Machine-learning estimates, not calculations

{"compound": "monoclinic HfO2", "system": "Na substituting for Hf paired with a Hf vacancy", "method": "surrogate HSE06", "complex binding energy, Na_Hf(0) + v_Hf(0) → Na_Hf–v_Hf(0) [eV]": 1.56}
{"compound": "crystalline InGaZnO4, with Ga and Zn ordered in rows", "system": "S_int^-2", "method": "ML-r2SCAN", "migration barrier [eV]": 1.26}
{"compound": "rhombohedral LaAlO3", "system": "Cr_int(+2)", "method": "ML-r2SCAN", "migration barrier [eV]": 1.6}
{"compound": "HfZrO4", "space_group": "Pc", "system": "S_O-K_i complex, an ordered alloy", "method": "estimated HSE06", "binding energy (positive if they attract) (S_O(+2) + K_i(+1) → S_O–K_i(+3)) [eV]": -0.08}
{"compound": "zinc-blende InP", "system": "C on P's site next to Ga on P's site", "method": "ML-estimated HSE06", "remark": "shallow levels aren't counted", "-1/-2 level below the conduction band minimum [eV]": 0.19}
{"compound": "2H-WSe2", "space_group": "P63/mmc", "system": "Be-on-W substitution paired with a single P atom replacing Se at nearest-neighbour distance", "method": "ML-estimated HSE06", "binding energy (positive if they attract) (Be_W(-2) + P_Se(-1) → Be_W–P_Se(-3)) [eV]": -0.83}
{"compound": "wurtzite GaN", "space_group": "P63mc", "system": "Mo_Ga substitution next to a nitrogen interstitial", "method": "ML-estimated HSE06", "remark": "shallow levels aren't counted", "transition level above valence band (0/-1) [eV]": 3.07}
{"compound": "monoclinic ZrO2", "system": "extra, interstitial Cu atom beside a Sb atom occupying a Zr site", "method": "estimated HSE06", "binding energy (positive if they attract) (Sb_Zr(+1) + Cu_i(+2) → Sb_Zr–Cu_i(+3)) [eV]": -0.3}
{"compound": "β-Si3N4", "system": "indium in place of one silicon atom paired with an oxygen atom at an interstitial site", "method": "surrogate HSE06", "energy gain upon In_Si(-1) + O_i(-2) → In_Si–O_i(-3) [eV]": -0.78}
{"compound": "zinc-blende ZnSe", "space_group": "F-43m", "system": "Li_Zn substitutional defect and the Ti-on-Zn substitution side by side", "method": "ML-predicted HSE06", "remark": "shallow levels aren't counted", "+1/0 level, VBM-referenced [eV]": 1.35}
{"compound": "cubic GaAs", "system": "Be on Ga's site next to Ti on Ga's site", "method": "surrogate HSE06", "charge-conserving binding energy for Be_Ga(-1) + Ti_Ga(0) → Be_Ga–Ti_Ga(-1) [eV]": 0.02}
{"compound": "rutile TiO2", "system": "mobile interstitial Fe, q = +3", "method": "ML-predicted r2SCAN", "migration barrier [eV]": 1.19}